Machine-learning estimates for materials that may not exist (not simulated directly).

| Compound | Symmetry | System | Method | Remark | Result |
|---|---|---|---|---|---|
| Ga3O4(OH) | Pmm2 | - | ML-r2SCAN meta-GGA | - | formation enthalpy -1.89 eV atom⁻¹ |
| Li3InP2 | I-42d | - | ML-r2SCAN meta-GGA | without LO-TO splitting | maximum zone-center phonon frequency (no LO-TO splitting) 415 cm^-1 |
| amorphous boron-nitrogen-sulfur-oxygen (42 at.% B, 17 at.% N, 32 at.% S and 9 at.% O, 2.206 g/cc) | - | - | ML-r²SCAN+rVV10 | a learned potential made the glass | per-atom formation energy -0.72 eV atom⁻¹ |
| niobium-germanium contact on AlGaN2(10-10) | - | - | ML-r2SCAN meta-GGA | - | interface energy per unit area 1.24 J/m2 |
| CaPdBi(201) | Pnma | - | ML-r2SCAN meta-GGA | - | E_vac − EF 3.46 eV |
| As3MgRu2 | P4/mmm | - | ML-r2SCAN meta-GGA | - | bulk resistivity at room temperature 42.8 μΩ cm |
| Sr2GeTe2Se2 | P2_1/m | - | ML-r²SCAN+rVV10 | - | formation enthalpy -1.34 eV atom⁻¹ |
| Cd2Sn4Te3O3 | Fdd2 | at 300 K | ML-r²SCAN+rVV10 | - | isotope-pure lattice thermal conductivity (LTC) 0.68 W/m·K |
| BaCaAsF | Fddd | - | ML-r2SCAN meta-GGA | - | bulk modulus B0 39.6 GPa |
| amorphous Zr18.5Ta6.7Al5.7Lu2.7O66.4 | - | - | ML-r2SCAN meta-GGA | a learned potential made the glass | static relative permittivity 19.5 |
| amorphous Mg18.3Si17.1Ta3.5O61.2 | - | - | ML-r2SCAN meta-GGA | a learned potential made the glass | ΔE_form -2.93 eV atom⁻¹ |
| Pd2Cu2AgAu2 | C2/m | - | ML-r2SCAN meta-GGA | - | bulk modulus B0 153 GPa |
| amorphous B-doped SnO2 (8 cation % B) | - | - | ML-r²SCAN+rVV10 | a learned potential made the glass | volumetric mass density 6.34 g/cm^3 |
| lithium metatantalate (LiTaO3) | R3c | O self-interstitial (O_i) | ML-r²SCAN with HSE06 band edges | further charges may be stable | (0/+1) level relative to the valence band maximum 1.63 eV |
| K3VO3Se | P2_1/m | Se vacancy (Vac_Se), in the growth that favours it most | ML-r²SCAN with HSE06 band edges | further charges may be stable | defect formation enthalpy with the Fermi energy at midgap 1.07 eV |
| strontium monoaluminate (SrAl2O4) | Fd-3m | - | ML-r²SCAN+rVV10 | - | bulk modulus B0 163 GPa |